Learned estimates of DFT results for real and hypothetical materials (not simulated directly):

crystal, space group, case, theory, result
Na4W(NO2)6·H2O, No. 15, -, ML-DFT-r2SCAN, CBM effective mass 14.6 m_e
BiMo6Rh9Se20, P4/mmm, "neutral Se vacancy, Se-rich", ML-DFT-r2SCAN, defect formation enthalpy ΔH_f 2.76 eV